The following values are all machine-learning estimates of the named functional's results, rather than calculations or measurements. Some random noise has been added.

If estimated r2SCAN is used for the Yb/Ge (110) heterointerface hosting aluminum on a host lattice site (remark: an idealized interface), the resulting segregation energy (negative when the best interface site is more stable than a site inside the semiconductor) is about -0.9 eV.
If estimated r2SCAN is used for interstitial tantalum at the plane of contact between ZrGe2 and Ge (111) (remark: an idealized interface), the resulting interfacial segregation energy is -3.14 eV.
The estimated r2SCAN prediction for the best-site segregation energy (interface minus semiconductor interior) of an interstitial scandium atom in the interfacial region of PtSn4/Si (110) (remark: an idealized interface) is about -2.31 eV.
This section concerns a single zinc interstitial at the boundary between Si (111) and a film of Nb3Ge (A15) (remark: an idealized interface), whose segregation energy (best interface site versus semiconductor bulk, negative values favour pile-up) in estimated r2SCAN is about -2.5 eV.
Our estimated r2SCAN estimate of the segregation energy (negative when the best interface site is more stable than a site inside the semiconductor) for the titanium interstitial placed at the Y5Si3-on-Ge (001) interface (remark: an idealized interface) is -2.8 eV.
System: a substitutional selenium atom in the interfacial region of Ga/Si (111) (remark: an idealized interface); functional: estimated r2SCAN; bulk-to-interface segregation energy: -2.15 eV.
With estimated r2SCAN, the interface segregation energy for the Au_i defect at the interface of Ge (001) with an overlayer of Sn (remark: an idealized interface) is -2.8 eV.
Applied to silicon on the Ge sublattice at an interface site in the Nb5Si3/Ge (001) stack (remark: an idealized interface), estimated r2SCAN gives the segregation energy as about 0.11 eV.
Turning to the Ni_i defect at the interface of a-Tb2O3 on Si (001) (remark: an idealized interface; a learned potential made the glass), the estimated r2SCAN segregation energy (minimum dopant energy over interface sites minus its energy within the semiconductor) amounts to about 0.1 eV.
In the case of the Pb/SiGe (110) heterointerface hosting arsenic substituting for Si (remark: an idealized interface), the segregation energy (negative when the best interface site is more stable than a site inside the semiconductor) from estimated r2SCAN is about -1.29 eV.
With the estimated r2SCAN functional, the segregation energy per dopant atom for a single niobium interstitial at the interface between Ru2Si (Co2Si type) and SiGe (001) (remark: an idealized interface) works out to -1.52 eV.
Evaluating the bulk-to-interface transfer energy (dopant energy at the best interface site minus that in the semiconductor) for a single bismuth atom replacing Ge placed at the FeGe-on-Ge (001) interface (remark: an idealized interface) with estimated r2SCAN gives about -1.68 eV.
The estimated r2SCAN value of the segregation energy (energy change on moving the dopant from inside the semiconductor to its most stable interface site) for substitutional indium sitting between the Pt3Si film and the Ge (111) surface (remark: an idealized interface) is -0.9 eV.
